Surrogate-model predictions

1. HfO2 [Pca21], In on Hf's site next to Zr on Hf's site: estimated HSE06 hybrid DFT E_b for (In_{Hf}–Zr_{Hf})¹⁺ formed from In_{Hf}¹⁺ + Zr_{Hf}⁰ (positive if bound) 0 eV